Crystal  Symmetry  Case  Functional  Remark  Result
cubic SrSnO3 (strontium stannate)  Pm-3m  Sr diffusing interstitially, ion charge: 2, path: the easiest  ML-HSE06 on a learned potential's paths  -  migration energy barrier 0.99 eV
Mg3MnO4  P-1  -  ML-r2SCAN  -  ε_elec from r2SCAN 3.44
amorphous SiO2/HfO2 with an oxide layer of 75% Nb and 25% Sn  -  -  ML-r2SCAN  a learned potential made the glass; this method failed a lab check; the HfO2 is largely crystalline  shift in threshold voltage -0.217 V
tetragonal Li4CuH5  I4/m  -  ML-PBEsol  -  ΔE_f -0.29 eV/atom
tetragonal Ti5S4  I4/m  -  ML-r2SCAN  -  K_0 97 GPa
tetragonal Mg8GeSb  P4mm  -  ML-r2SCAN  -  ΔE_f -0.15 eV/atom
cubic V4Ni2C  Fd-3m  -  ML-r2SCAN  -  modulus of rigidity (G) 122 GPa
NiRb in contact with HfO2  -  -  ML-r2SCAN  a learned potential made the glass; this method failed a lab check  EWF 3.39 eV
crystalline NbW on amorphous Al2O3  -  -  ML-r2SCAN  a learned potential made the glass  work of adhesion W_ad for rigid separation 2.86 J/m2
PaHSe2  R3m  -  ML-HSE06  -  electronic contribution to the dielectric constant 9.0
Sr0.5Pb0.5TiO3/SrTi0.75Ge0.25O3 on SrSnO3(001)  -  -  an ML model of a dielectric-dependent hybrid + SOC  this method failed a lab check  conduction band step from Sr0.5Pb0.5TiO3 to SrTi0.75Ge0.25O3 0.11 eV
monoclinic Nb2RuS6  Cm  antisite S on the Ru sublattice (S_Ru)  ML-HSE06  further charges may be stable  (0/−) thermodynamic transition level above the valence band edge 0.83 eV
cubic Cu (copper)  Fm-3m  dilute Ni solute  ML-r2SCAN  -  ΔH_sol (elemental solute reference) 0.08 eV
Y2SiO5  Pnma  Y and Si on each other's sites, charge: 0  ML-r2SCAN  -  antisite pair formation energy (nearby sites) 4.81 eV
orthorhombic CaBr2·H2O  Pnma  -  ML-r2SCAN+rVV10  -  static k value 8.1
monoclinic Ga3H19C16S8  P2  -  ML-r2SCAN+rVV10  -  m_h* 6.5 m_0